Neural-network predictions for known or invented materials.

ML-r2SCAN with HSE06 band edges predicts that interstitial O in ScTaO4 (space group P2/c) (in the growth that favours it most) (remark: further charges may be stable) has a formation energy with Fermi level at valence band top (charge +2) of 1.01 eV. ML-r2SCAN with HSE06 band edges predicts that V on Mg's site in AlMg2NbN4 (space group Pmn21) (in the growth that favours it most) (remark: further charges may be stable) has a formation energy with Fermi level at valence band top (charge +2) of -2.99 eV. ML-r2SCAN with HSE06 band edges predicts that S-site P (PS) in monoclinic Y2S3 (space group C2/m, No. 12) (in the growth that favours it most) (remark: further charges may be stable) has a formation energy with Fermi level at valence band top (charge +2) of 0.30 eV. ML-r2SCAN+rVV10 with HSE06 band edges gives Mg on the Te site (MgTe) in monoclinic Lu3Mg2GaTe8 (space group Pm, No. 6) (in the growth that favours it most) (remark: further charges may be stable) a formation energy with Fermi level at valence band top (charge +2) of 1.31 eV.